Estimates, from a fitted model

Columns: ML-estimated volume per atom [Å³ per atom]; ML-estimated heat conductivity [W m⁻¹ K⁻¹]
SrGa3, 22.9 16
Hf₄TeH₈SeBr₄, 18.31 2.1
YFe3B4O12, 9.82 6.4
SSb, 25.5 1.4
tetragonal BaZnSbH (P4/nmm), 23.7 2.2
Ca₃As₂, 28.2 2.8
KGaH₈N₄, 10.42 2.3
NaCeP₄O₁₂, 13.11 2.9